Estimates from a network trained on simulations for known or invented materials:

When Ba₅Pb₃ (I4/mcm, no. 140) is calculated with ML-DFT-r2SCAN, the plasma energy is 0.79 eV.